Throughout this document, values are a machine-learned model's estimates of what the named functional would produce, not calculations or measurements. Some random noise has been added.

According to estimated HSE06, the binding energy (neutral pair relative to its separate neutral parts, positive if bound) for monolayer WSe2 containing an adsorbed Pd atom and an added Pd atom on top of the layer as nearest neighbours equals 1.1 eV.
In the estimated HSE06 description of Si substituting for O directly beside the H-on-O substitution in wurtzite ZnO, the pairing energy (isolated neutral defects minus neutral pair, positive if bound) is 0.5 eV.
If you need the binding energy (energy released when two neutral defects form a neutral pair) for the Co_i defect and a single P atom replacing O side by side in zircon, ZrSiO4, estimated HSE06 gives 4.6 eV.
For the association energy (energy released on pairing, with all species neutral) of a defect pair in monolayer MoTe2 with one Sc atom in place of a host Te atom next to a vacancy on the Mo sublattice, estimated HSE06 yields 2.8 eV.
The estimated HSE06 functional places the neutral-state binding energy for the P-on-Si substitution and the Ge-on-Si substitution in adjacent positions in the Si3N4 (P63/m) lattice at about 1.3 eV.
System: a defect pair in ZrO2 with H on the O sublattice next to the Pd-on-Zr substitution; functional: estimated HSE06; pair binding strength (energy by which the neutral pair lies below its separate neutral constituents): about 1.7 eV.
Modelling the nearest-neighbour pair of a vacant O site and Pd on the Al sublattice in α-Al2O3 with estimated HSE06, one finds that the binding energy (separated minus paired, all defects neutral) is about 3.2 eV.
As for substitutional Bi on the Zn site adjacent to Sb substituting for In in crystalline InGaZnO4, with Ga and Zn ordered in rows, the complex binding energy (sum of the two neutral formation energies minus that of the neutral pair) with estimated HSE06 comes out at 0.15 eV.
The estimated HSE06 value of the defect-defect binding energy for BeO with an extra Cr atom between lattice sites sitting right next to one Ni atom in an interstitial position (remark: all defects neutral) is about 1.63 eV.
Property: neutral-pair binding energy (positive when the pair is more stable than its separate neutral parts); system: the La-on-Al substitution and a single Mo interstitial on neighbouring sites in AlAs (F-43m); estimated HSE06 value: 0.7 eV.
[estimated HSE06] The defect-pair binding energy (all species neutral, positive for attraction) for a single Cu atom replacing W and a single Ta adatom side by side in monolayer WS2 is about 5.8 eV.
Question: For the 1NN complex of one Zr atom in place of a host Sn atom with B at an interstitial site in SnO (P4/nmm), what is the defect binding energy (pair and separate parts all uncharged, positive means bound) in estimated HSE06? Answer: -0.1 eV.
